ML estimates for known or invented materials (not first-principles results)

According to ML-r²SCAN+rVV10, a (100) slab of thallium bismuth antimonide Tl4Bi3Sb (space group P-43m) has a work function of 4.00 eV.